Estimates, from a fitted model

Ti1.59Al0.41 [P4/mmm, no. 123] shows an ML-estimated nanoindentation hardness of around 10.2 GPa.